Rough figures, taken from calculations and perturbed at random

Within approximate HSE06, Hf on the Al site paired with a N vacancy in wurtzite AlN is found to have an energy lowering upon pairing, Hf_Al(+1) + v_N(+1) → Hf_Al–v_N(+2) of 0.13 eV.
Within approximate HSE06, P on Si's site next to Si on N's site in beta-Si3N4 (remark: P_Si–Si_N(0) can rearrange into a lower defect; P_Si–Si_N can rearrange into a lower defect) is found to have a binding energy, neutral complex from neutral partners of 5.4 eV.
Substitutional C on the Al site with the C_O substitutional defect as its nearest neighbour in alpha-Al2O3 [R-3c] was studied in approximate HSE06 (remark: the host may rearrange around C_Al–C_O(+4); a level of C_Al–C_O may be missing), where its fixed-charge binding energy (q = +4) equals 3.44 eV.
The Sn_Ga substitutional defect paired with the Ca-on-Ga substitution at nearest-neighbour distance in α-GaN was studied in approximate HSE06, where its energy gain upon Ca_Ga(0) + Sn_Ga(+1) → Ca_Ga–Sn_Ga(+1) equals -0.1 eV.
Within approximate HSE06, gallium replacing an arsenic atom paired with an In_Ga substitution in zinc-blende GaAs is found to have a defect-pair binding energy for Ga_As(+1) + In_Ga(0) → Ga_As–In_Ga(+1) of 0.4 eV.
Within approximate HSE06, a complex of a F_O substitution and substitutional Si on the Hf sublattice in Hf0.5Zr0.5O2 in hafnia's polar orthorhombic form, with Hf and Zr in alternate (001) planes (remark: some electrons of F_O–Si_Hf(-5) may be the host's own; F_O–Si_Hf(-5) may not be converged; some electrons of Si_Hf(-2) may be the host's own) is found to have a binding energy evaluated at the conduction band's bottom of 0.75 eV.
A complex of sulfur in place of one oxygen atom and an extra, interstitial oxygen atom in monoclinic HfO2 [P21/c] was studied in approximate HSE06 (remark: S_O–O_i(+6) has rearranged away from the named sites; S_O–O_i(+6) may not be converged; the host may rearrange around S_O(+6); S_O(+6) may not be converged), where its binding energy (attraction positive) for S_O(+6) + O_i(0) → S_O–O_i(+6) equals 3.11 eV.
Within approximate HSE06, a nearest-neighbor pair of sulfur substituting for oxygen and iron at a gallium site in β-Ga2O3 is found to have a binding energy (positive if they attract) (Fermi level at the conduction band's bottom) of 0.24 eV.
Within approximate HSE06, As on C's site next to a vacancy of C in diamond is found to have a binding energy in the neutral charge state of 9.92 eV.
The Al_Ga-Si_Ga pair in crystalline InGaZnO4, with Ga and Zn ordered in rows was studied in approximate HSE06, where its binding energy (positive if they attract) (Fermi level at mid-gap) equals 0.12 eV.
Pt in place of one Si atom beside Ga replacing a Si atom in diamond cubic Si was studied in approximate HSE06, where its pair binding energy for a Fermi level at the conduction band's bottom equals 0.14 eV.
The Ga-on-Sn substitution as a nearest neighbour of the Sb-on-Sn substitution in rutile SnO2 [P42/mnm] was studied in approximate HSE06, where its pair binding energy (Ga_Sn(-1) + Sb_Sn(+1) → Ga_Sn–Sb_Sn(0)) equals 0.09 eV.
Within approximate HSE06, Te on the P sublattice next to a vacant Ga site in zinc-blende GaP [F-43m] (remark: v_Ga can rearrange into a lower defect) is found to have an association energy for Te_P(+1) + v_Ga(0) → Te_P–v_Ga(+1) of 1.16 eV.
A complex of Li on the Zn sublattice and Cu substituting for Zn at nearest-neighbour separation in wurtzite ZnO [P63mc] was studied in approximate HSE06 (remark: a level of Li_Zn(0) may be missing; Li_Zn probably holds its hole too weakly here), where its binding energy (Fermi level at the valence band's top) equals 0.61 eV.
Within approximate HSE06, an Y atom occupying a Ca site next to a vacant Ca site in fluorite CaF2 (remark: the host may rearrange around v_Ca(0)) is found to have a binding energy, neutral complex from neutral partners of 7.99 eV.
Within approximate HSE06, C at a N site beside C in place of one N atom in cubic BN is found to have a charge-neutral pair binding energy of 1.56 eV.
Within approximate HSE06, N on the Se sublattice paired with O at a site normally held by Se at nearest-neighbour distance in bulk 2H-WSe2 is found to have an equilibrium binding energy at the valence band's top of 0.14 eV.
Within approximate HSE06, the 1NN complex of B occupying one Si site with substitutional O on the C site in 4H-SiC is found to have a complex binding energy for total charge 0 of 1.25 eV.
Within approximate HSE06, the Cu interstitial directly beside Mg occupying one Si site in α-quartz SiO2 [P3221] (remark: Mg_Si–Cu_i(0) can rearrange into a lower defect; Mg_Si–Cu_i can rearrange into a lower defect; the host may rearrange around Mg_Si(0)) is found to have a binding energy in the neutral charge state of 8.14 eV.
Within approximate HSE06, a complex of gallium at an indium site and titanium on the indium site in bixbyite In2O3 is found to have a Fermi-level-dependent binding energy at mid-gap of 0.31 eV.
Within approximate HSE06, Ga substituting for Ge paired with substitutional In on the Ge sublattice in germanium is found to have a binding energy (attraction positive) for Ga_Ge(-1) + In_Ge(-1) + 2 h⁺ → Ga_Ge–In_Ge(0) of 0.11 eV.
N at an O site paired with Si in place of one Zr atom in monoclinic ZrO2 was studied in approximate HSE06, where its neutral-state association energy equals 0.49 eV.
Within approximate HSE06, the nearest-neighbour configuration of an interstitial O atom and the H_i defect in hexagonal La2O3 (remark: the host may rearrange around H_i–O_i(-3); H_i–O_i(-3) may not be converged) is found to have a binding energy of the pair in charge state -3 of 0.14 eV.